Source of all values: a machine-learned model estimating the named method's output, not calculations or measurements. Some random noise has been added.

Turning to copper at an interstitial site at the buried interface of zinc-covered silicon (001) (remark: an idealized interface), the ML-DFT-r2SCAN best-site segregation energy amounts to -1.3 eV.
For the Zn_Si substitutional defect at the plane of contact between a-Y2Zr2O7 and Si3Ge (001) (remark: an idealized interface; a learned potential made the glass), ML-DFT-r2SCAN gives the segregation energy (energy change on moving the dopant from inside the semiconductor to its most stable interface site) as -0.9 eV.
If you need the segregation energy (minimum dopant energy over interface sites minus its energy within the semiconductor) for tin at a site normally held by Si at the interface that silicon (111) forms with Zr5Si3 (remark: an idealized interface), ML-DFT-r2SCAN gives -0.32 eV.
For a system consisting of one titanium atom in an interstitial position placed at the antimony (arsenic type)-on-silicon (110) interface (remark: an idealized interface), the ML-DFT-r2SCAN segregation energy (best interface site versus semiconductor bulk, negative values favour pile-up) is -0.3 eV.
The ML-DFT-r2SCAN prediction for the segregation energy (final minus initial energy as the dopant leaves the semiconductor interior for the best interface site) of a single vanadium interstitial located at the silicon (111)/niobium digermanide (CrSi2 type) boundary (remark: an idealized interface) is -3.3 eV.
Within the ML-DFT-r2SCAN approximation, the dopant segregation energy (best interface site relative to the semiconductor interior, negative if the interface is preferred) for niobium-germanium on silicon (001) with a single magnesium atom replacing Si at the interface (remark: an idealized interface) takes the value about -2.9 eV.
ML-DFT-r2SCAN puts the dopant segregation energy (positive if the dopant prefers the semiconductor interior to every interface site) for one tellurium atom in place of a host Si atom at the silicon (111) face beneath a layer of HfGe (remark: an idealized interface) at -2.1 eV.
Q: What is the ML-DFT-r2SCAN segregation energy (final minus initial energy as the dopant leaves the semiconductor interior for the best interface site) for the oxygen interstitial where a-Ga2O3 meets germanium (001) (remark: an idealized interface; a learned potential made the glass)? A: -2.5 eV.
Next is magnesium on a host lattice site at the silicon (111) face beneath a layer of zirconium (remark: an idealized interface), where ML-DFT-r2SCAN puts the interface segregation energy (referenced to the dopant inside the semiconductor, negative if the best interface site attracts it) at about -2.69 eV.
The predicted segregation energy for an extra titanium atom between lattice sites at an interface site in the CaAl2/silicon (001) stack (remark: an idealized interface), using ML-DFT-r2SCAN, is -0.82 eV.
Evaluating the best-site segregation energy (interface minus semiconductor interior) for one niobium atom in an interstitial position where niobium meets SiGe (110) (remark: an idealized interface) with ML-DFT-r2SCAN gives -2.8 eV.
The table lists the ML-DFT-r2SCAN bulk-to-interface segregation energy for the platinum interstitial at the interface of silicon (110) with an overlayer of HfGe (remark: an idealized interface) as -2.9 eV.
As for the tantalum digermanide/germanium (110) interface with the tungsten interstitial (remark: an idealized interface), the minimum segregation energy (interface minus semiconductor interior, at the most favourable site) with ML-DFT-r2SCAN comes out at -3.3 eV.
Estimated minimum segregation energy (interface minus semiconductor interior, at the most favourable site) for the Co_i defect sitting between the pentatantalum trisilicide (relaxed from COD 1528331) film and the germanium (001) surface (remark: an idealized interface) (ML-DFT-r2SCAN): about -2.61 eV.
ML-DFT-r2SCAN puts the dopant segregation energy for an interstitial vanadium atom sitting between the vanadium nitride film and the silicon (111) surface (remark: an idealized interface) at -2.1 eV.
The short answer is that the ML-DFT-r2SCAN segregation energy (dopant energy at the best interface site minus that inside the semiconductor) for germanium on the Si sublattice in the interfacial region of potassium/silicon (001) (remark: an idealized interface) is -0.2 eV.
